Formula  Space group  System  Theory  Remark  Result
glassy Ge53Al24S23  -  -  ML-r2SCAN with HSE06's shift  a learned potential made the glass; this method failed a lab check  predicted optical gap E_opt from Tauc extrapolation 1.22 eV
BaPtV  C2/m  -  ML-r2SCAN+rVV10  -  enthalpy of formation -0.47 eV atom⁻¹
PdBi2/monolayer MoSi2N4  -  -  ML-r2SCAN+rVV10 with HSE06 band edges  this method failed a lab check  barrier height ΦBn 0.16 eV
Pn-3m Cu2O(110) on I-42d CuInS2(110)  -  -  ML-r2SCAN+rVV10 with HSE06 band edges  -  valence band step from CuInS2 to Cu2O 0.05 eV
Cu2P7  P-1  -  ML-r²SCAN  -  hole effective mass 0.65 mₑ
CePaTe4  C2/m  -  ML-r2SCAN+rVV10  -  average electron effective mass 12.6 mₑ
Ag6ICl5  P3m1  -  ML-r2SCAN+rVV10  -  hole effective mass 1.39 mₑ
Im-3m Nb(110) on C2/c SrSiO3(100), fit 2  -  -  ML-r2SCAN+rVV10 with HSE06 band edges  this method failed a lab check  barrier height ΦBn 1.54 eV
BaBiPtO6  P312  -  ML-r²SCAN  without LO-TO splitting  ω_max(Γ) 614 cm-1
Cr(110) coating on V-terminated V3Si(001)  -  -  ML-r2SCAN+rVV10  this method failed a lab check  interface separation energy 4.19 J/m²
glassy Si25Te35S32Sn8  -  -  ML-r2SCAN with HSE06's shift  a learned potential made the glass; this method failed a lab check  predicted optical gap E_opt from Tauc extrapolation 1.12 eV
Nb2CS2/monolayer ZrNCl  -  -  ML-r2SCAN+rVV10 with HSE06 band edges  this method failed a lab check  barrier height ΦBn 1.11 eV
TiS2  P-3m1  (0001) surface  ML-r2SCAN+rVV10  -  valence band maximum below the vacuum level 6.08 eV
MgCrCdGaSe5  P1  -  ML-DD-r2SCANH with spin-orbit coupling  -  predicted electronic band gap 1.79 eV
CaNi3AlB  P6/mmm  neutral boron vacancy, B-rich conditions  ML-r²SCAN  -  defect formation energy 1.41 eV
Pt alloyed with In (T = 400 K)  -  -  ML-r²SCAN  -  grain boundary segregation free energy -0.22 eV
Fe2Ni6Pd  Fm-3m  (110) surface  ML-r²SCAN  -  electron work function 4.53 eV
Al3Sc(111) on YF3(010) (β-YF3 structure)  -  -  ML-r2SCAN+rVV10  this method failed a lab check  interface separation energy 0.41 J/m²
NdOCl  P4/nmm  Te on Cl's site  ML-r2SCAN with HSE06 band edges  further charges may be stable; 4f levels left out  charge-state transition level (1+/0) referenced to the VBM 2.03 eV
CrB on top of Si(111)  -  -  ML-r2SCAN with HSE06 band edges  this method failed a lab check  barrier height ΦBn 0.56 eV
Ni12SnPt21Rh2  C2/m  -  ML-r²SCAN  -  predicted electronic band gap 0.00 eV
RbRu(CN)3  Pm  -  ML-r2SCAN+rVV10  -  enthalpy of formation -0.17 eV atom⁻¹
Pt(001) coating on La2SiO5(100)  -  -  ML-r2SCAN+rVV10 with HSE06 band edges  -  barrier height ΦBn 3.54 eV
ZrSe2(0001)/Pb2O3(100) heterostructure  -  -  ML-r2SCAN+rVV10 with HSE06 band edges  -  valence band step from Pb2O3 to ZrSe2 0.40 eV
amorphous Si65Al35 oxynitride with 59% N  -  -  ML-r²SCAN  a learned potential made the glass  static k value 8.1
CuSbS2  Pnma  sulfur on the antimony site  ML-HSE  further charges may be stable  charge-state transition level (0/1-) referenced to the VBM 0.46 eV
SnBi2Si3O9(WO3)  P213  (100) surface  ML-r²SCAN  -  surface formation energy 0.66 J/m²
ordered In0.4Ga0.6As  Imm2  -  ML-r2SCANh  -  enthalpy of formation -0.44 eV atom⁻¹
Au(111) coating on La2SiO5(100)  -  -  ML-r2SCAN+rVV10 with HSE06 band edges  -  barrier height ΦBn 3.83 eV
Cs2LiAgTe2  Pccm  -  ML-HSE06+D3  -  enthalpy of formation -0.99 eV atom⁻¹
Ca2Si(100) on GaGeTe(0001)  -  -  ML-r2SCAN+rVV10  this method failed a lab check  work of separation per unit area 0.53 J/m²
glassy 60ZrO2-40HfO2 (mol%)  -  -  ML-r2SCAN+rVV10  a learned potential made the glass  density ρ 7.11 g/cc